Estimates, from a fitted model

For each compound: ML-estimated highest optical phonon frequency [cm-1]; ML-estimated thermal conductivity [W/(m K)]; ML-estimated hardness H [GPa]
Sr0.99Ba0.01RuO3: 648 6.6 10.9
La1 O6 Sr2 Ta1: 759 1.85 6.8
Fe3 Ga1 Li2 O8: 667 4.19 7.5
Ba1 Ge1 O1 S2: 779 1.44 2.79
O3 P1 Pb1: 1089 1.48 3.11
As1 Fe1 O7 S1: 1267 4.45 4.99
Bi3Ir: 154 2.33 2.30
Ba3 In2 N4: 536 2.18 4.79
Ga1 I4 Rb1: 215 0.499 0.62
hexagonal dichromium carbide (Cr2C) (P63/mmc): 644 10.5 15.0
AgGeN: 790 5.4 6.3
La2ScCoO6: 709 3.10 9.8
CsTl0.89Cl2.85Br0.15: 291 0.398 0.76
As1 Er1 O4: 899 9.2 6.6
K3RuO8: 913 1.51 1.69
Mg1 Sb2 Sr2: 232 1.15 2.90
Br1 Li1 O4: 932 2.65 1.59
Fe(ClO3)3: 1169 2.47 2.03
Mg2As1.4P0.6O7: 1143 3.70 6.7
ZnPrS: 289 12.6 3.13
SmAgP4O12: 1269 1.43 5.2
K2NaCr0.02Fe0.98F6: 536 2.45 2.20
platinum monocarbide (PtC): 999 25.4 7.9
Co4 Ga8 Gd6 O25: 742 2.87 9.2